# Estimates from a network trained on simulations for possibly hypothetical materials (not simulated directly)

formula, theory, unrelaxed work of separation W_sep [J/m²]
monolayer HfS2 on Ni(100), ML-r2SCAN+rVV10, 1.8
1L-TiS3 in contact with graphite, ML-r2SCAN+rVV10, 0.3